Estimates for ideal, clean interfaces

an orthorhombic CaTi2O4(001)/hexagonal VB2(10-11) junction was studied in surrogate r²SCAN+rVV10, where its ideal work of separation (W_sep) equals 1.94 J/m².
Within surrogate r²SCAN+rVV10, P4/mmm MnIr(110) on P-6m2 MoP(0001) is found to have an ideal work of separation (W_sep) of 4.95 J/m².
an orthorhombic SrRuO3(010)/cubic Si(100) junction was studied in surrogate r²SCAN+rVV10 (remark: this method failed a lab check: work of separation), where its ideal work of separation (W_sep) equals 3.2 J/m².
a monoclinic MoO2(100)/tetragonal Nb5Ge3(101) junction was studied in surrogate r²SCAN+rVV10, where its ideal work of separation (W_sep) equals 2.78 J/m².